Machine-learning estimates, not calculations

| Compound | Space group | System | Method | Remark | Trap level Et − Ev (-1/-2) [eV] |
|---|---|---|---|---|---|
| HfZrO4 | Pc | Sc on Hf's site next to a vacancy of Hf, an ordered alloy | ML-HSE06 | shallow levels aren't counted | 1.83 |